Estimated by a model fitted to DFT

* zinc-blende SiGe (space group F-43m), C on the Si sublattice immediately neighbouring Ga occupying one Si site, an ordered alloy: ML-estimated HSE06 neutral binding energy 0.09 eV
* β-Ga2O3 (space group C2/m), nearest-neighbor pair of interstitial chromium and the gallium vacancy: surrogate HSE06 pair binding energy (v_Ga(-2) + Cr_i(+2) → v_Ga–Cr_i(0)) 4.4 eV
* anatase TiO2, interstitial F beside Li substituting for Ti: ML-HSE06 neutral-state association energy 1.31 eV
* Ge (space group Fd-3m), vacancy-mediated Sb diffusion, diamond-cubic, on Ge's site, paired with a vacancy of Ge, charge +1: ML-predicted HSE06 migration barrier 1.01 eV
* 4H-SiC, Pd substituting for C as a nearest neighbour of Au at a site normally held by C: surrogate HSE06 (remark: shallow levels aren't counted) ε(-2/-3) − E_V 2.95 eV
* silicon, nearest-neighbour pair of the As-on-Si substitution and substitutional Nb on the Si site: ML-estimated HSE06 (remark: shallow levels aren't counted) transition level above valence band (+1/0) 0.84 eV
* wurtzite BeO (space group P63mc), O vacancy next to a Ni_i interstitial: ML-HSE06 (remark: shallow levels aren't counted) +1/0 charge-state transition energy above the VBM 5.29 eV
* wurtzite GaN, P on Ga's site next to Si on Ga's site: surrogate HSE06 binding energy (positive if they attract) (between neutral defects) 0.33 eV
* β-Si3N4, Ga_Si-V_Si pair: ML-HSE06 association energy for Ga_Si(0) + v_Si(0) → Ga_Si–v_Si(0) 0.87 eV
* InGaAs2, interstitial Pt atom with charge +2, ordered zinc-blende: ML-predicted HSE06 activation energy for migration 0.81 eV
* HfO2 (space group P21/c), Fe migration by the interstitial mechanism, monoclinic, charge 0: ML-r2SCAN migration barrier 2.32 eV
* wurtzite AlN, As_N-Hf_Al complex: estimated HSE06 equilibrium binding energy at mid-gap 0.06 eV